Neural-network predictions for materials that may not exist (not simulated directly):

We ran ML-r2SCAN+rVV10 with HSE06 band edges on a promethium interstitial in Pm₂BaS₄ [Cccm, #66] (remark: further charges may be stable; 4f levels left out) and found that its (−/0) acceptor level above the valence band is 2.76 eV.
We ran ML-r2SCAN with HSE06 band edges on Ir on Ta's site in Ta2O5 [C2/c] (remark: further charges may be stable) and found that its (−/0) acceptor level above the valence band is 2.18 eV.
We ran ML-HSE06 on lanthanum at the hafnium position in trihafnium tetranitride [I4̄3d, #220] (remark: further charges may be stable) and found that its (−/0) acceptor level above the valence band is 0.00 eV.
We ran ML-HSE06 on a sulfur vacancy defect in ZrTb₂S₅ [Pnma, #62] (remark: further charges may be stable; 4f levels left out) and found that its (−/0) acceptor level above the valence band is 2.15 eV.
We ran ML-HSE06 on oxygen at the nitrogen position in Ga₂InN₃ [Cmc2₁, #36] (remark: further charges may be stable) and found that its (−/0) acceptor level above the valence band is 2.55 eV.
We ran ML-HSE06 on boron at the silicon position in Mg₃SiO [Pnma, #62] (remark: further charges may be stable) and found that its (−/0) acceptor level above the valence band is 0.01 eV.
We ran ML-HSE06 on C on O's site in GaAlO3 [C2/m] (remark: further charges may be stable) and found that its (−/0) acceptor level above the valence band is 3.68 eV.
We ran ML-r2SCAN+rVV10 with HSE06 band edges on a magnesium vacancy defect in Bi₂MgCaSr [Cmc2₁, #36] (remark: further charges may be stable) and found that its (−/0) acceptor level above the valence band is 0.00 eV.
When a germanium vacancy defect in Pt₈NiTi₈Ge₈ [F4̄3m, #216] is calculated with ML-HSE06 (remark: further charges may be stable), the (−/0) acceptor level above the valence band is 0.66 eV.
When carbon at the phosphorus position in Mg₂BaP₂ [P3̄m1, #164] is calculated with ML-HSE06 (remark: further charges may be stable), the (−/0) acceptor level above the valence band is 0.77 eV.
We ran ML-DD-RSH-CAM on Mg on Y's site in YSi3N5 [P212121] (remark: further charges may be stable) and found that its (−/0) acceptor level above the valence band is 1.50 eV.
When N on O's site in BiOF [R-3] is calculated with ML-r2SCAN with HSE06 band edges (remark: further charges may be stable), the (−/0) acceptor level above the valence band is 1.51 eV.